Predictions of a model fitted to DFT for known or invented materials (not simulated directly):

- Ge₀.₅₈Sb₀.₂Se₀.₂₂ glass: ML-r2SCAN with HSE06's shift (remark: a learned potential made the glass; this method failed a lab check) predicted optical band gap (Tauc) 0.35 eV
- silicon boron oxynitride glass (B/(Si+B) = 0.39, N/(N+O) = 0.14): ML-r2SCAN with HSE06's shift (remark: a learned potential made the glass; this method failed a lab check) predicted optical band gap (Tauc) 6.04 eV
- amorphous Bi23As26Ga20Se31: ML-r2SCAN with HSE06's shift (remark: a learned potential made the glass; this method failed a lab check) predicted optical band gap (Tauc) 0.87 eV
- amorphous Si73Mo18Ba9 oxide: ML-r2SCAN with HSE06's shift (remark: a learned potential made the glass; this method failed a lab check) predicted optical band gap (Tauc) 4.42 eV
- silicon barium lanthanum oxynitride glass (Ba/(Si+Ba+La) = 0.15, La/(Si+Ba+La) = 0.12, N/(N+O) = 0.3): ML-r2SCAN with HSE06's shift (remark: a learned potential made the glass; this method failed a lab check) predicted optical band gap (Tauc) 5.00 eV
- Ge₀.₁₈As₀.₂₄Te₀.₅₈ glass: ML-r2SCAN with HSE06's shift (remark: a learned potential made the glass; this method failed a lab check) predicted optical band gap (Tauc) 0.67 eV
- amorphous Al44Ti37Co19 oxide: ML-r2SCAN with HSE06's shift (remark: a learned potential made the glass; this method failed a lab check) predicted optical band gap (Tauc) 4.14 eV
- Sn₀.₁₁Ge₀.₁₃Te₀.₃₆Se₀.₄ glass: ML-r2SCAN with HSE06's shift (remark: a learned potential made the glass; this method failed a lab check) predicted optical band gap (Tauc) 0.79 eV
- Ca₀.₄₅Al₀.₃₉Si₀.₁₆O₁.₃₅₅ glass: ML-r2SCAN with HSE06's shift (remark: a learned potential made the glass; this method failed a lab check) predicted optical band gap (Tauc) 5.61 eV
- Si₀.₇₇Ti₀.₂₁Al₀.₀₂O₁.₉₉ glass: ML-r2SCAN with HSE06's shift (remark: a learned potential made the glass; this method failed a lab check) predicted optical band gap (Tauc) 4.92 eV
- boron hafnium oxynitride glass (Hf/(B+Hf) = 0.46, N/(N+O) = 0.45): ML-r2SCAN with HSE06's shift (remark: a learned potential made the glass; this method failed a lab check) predicted optical band gap (Tauc) 3.89 eV
- La₀.₁₆Ge₀.₁₈Te₀.₀₈Se₀.₅₈ glass: ML-r2SCAN with HSE06's shift (remark: a learned potential made the glass; this method failed a lab check) predicted optical band gap (Tauc) 1.71 eV
- Ge₀.₄₄Sb₀.₁₆Se₀.₄ glass: ML-r2SCAN with HSE06's shift (remark: a learned potential made the glass; this method failed a lab check) predicted optical band gap (Tauc) 0.57 eV
- Zr₀.₄₄Ti₀.₄₃Ba₀.₁₃O₁.₈₇ glass: ML-r2SCAN with HSE06's shift (remark: a learned potential made the glass; this method failed a lab check) predicted optical band gap (Tauc) 4.40 eV
- amorphous Mg70B21Lu9 oxide: ML-r2SCAN with HSE06's shift (remark: a learned potential made the glass; this method failed a lab check) predicted optical band gap (Tauc) 5.06 eV
- Ge–As–S glass (50 at.% Ge, 10 at.% As and 40 at.% S): ML-r2SCAN with HSE06's shift (remark: a learned potential made the glass; this method failed a lab check) predicted optical band gap (Tauc) 0.79 eV
- Ge₀.₅₂Se₀.₄₈ glass: ML-r2SCAN with HSE06's shift (remark: a learned potential made the glass; this method failed a lab check) predicted optical band gap (Tauc) 0.76 eV
- amorphous Co60Te24Zr8Al8 oxide: ML-r2SCAN with HSE06's shift (remark: a learned potential made the glass; this method failed a lab check) predicted optical band gap (Tauc) 3.85 eV
- amorphous Ni69Ta31 oxide: ML-r2SCAN with HSE06's shift (remark: a learned potential made the glass; this method failed a lab check) predicted optical band gap (Tauc) 4.41 eV
- Ti₀.₆₂Ge₀.₃₈O₂ glass: ML-r2SCAN with HSE06's shift (remark: a learned potential made the glass; this method failed a lab check) predicted optical band gap (Tauc) 4.28 eV
- Hf₀.₇₅Al₀.₁₉Ti₀.₀₆O₁.₉₀₅ glass: ML-r2SCAN with HSE06's shift (remark: a learned potential made the glass; this method failed a lab check) predicted optical band gap (Tauc) 4.49 eV
- amorphous Cr13Te62S25: ML-r2SCAN with HSE06's shift (remark: a learned potential made the glass; this method failed a lab check) predicted optical band gap (Tauc) 0.68 eV
- amorphous Ta68Ti21Sr11 oxide: ML-r2SCAN with HSE06's shift (remark: a learned potential made the glass; this method failed a lab check) predicted optical band gap (Tauc) 4.43 eV
- Hf₀.₄₆Ba₀.₄₂La₀.₁₂O₁.₅₂ glass: ML-r2SCAN with HSE06's shift (remark: a learned potential made the glass; this method failed a lab check) predicted optical band gap (Tauc) 5.14 eV
- amorphous Al70Nb26Ti4 oxide: ML-r2SCAN with HSE06's shift (remark: a learned potential made the glass; this method failed a lab check) predicted optical band gap (Tauc) 4.37 eV
- amorphous B56Si31Y13 oxide: ML-r2SCAN with HSE06's shift (remark: a learned potential made the glass; this method failed a lab check) predicted optical band gap (Tauc) 6.94 eV
- Ta₀.₈Nb₀.₁₄Ti₀.₀₆O₂.₄₇ glass: ML-r2SCAN with HSE06's shift (remark: a learned potential made the glass; this method failed a lab check) predicted optical band gap (Tauc) 4.44 eV
- Si₀.₅₂B₀.₁₈Hf₀.₁₅K₀.₁₅O₁.₆₈₅ glass: ML-r2SCAN with HSE06's shift (remark: a learned potential made the glass; this method failed a lab check) predicted optical band gap (Tauc) 6.45 eV
- Si₀.₀₅Te₀.₁₆Se₀.₀₆S₀.₇₃ glass: ML-r2SCAN with HSE06's shift (remark: a learned potential made the glass; this method failed a lab check) predicted optical band gap (Tauc) 1.43 eV
- As₀.₅₄Sb₀.₀₇Te₀.₂₁Se₀.₁₈ glass: ML-r2SCAN with HSE06's shift (remark: a learned potential made the glass; this method failed a lab check) predicted optical band gap (Tauc) 0.82 eV
- Ge₀.₄₁B₀.₁₆Te₀.₄₃ glass: ML-r2SCAN with HSE06's shift (remark: a learned potential made the glass; this method failed a lab check) predicted optical band gap (Tauc) 0.58 eV
- Ge₀.₄₉As₀.₂₁Te₀.₃ glass: ML-r2SCAN with HSE06's shift (remark: a learned potential made the glass; this method failed a lab check) predicted optical band gap (Tauc) 0.37 eV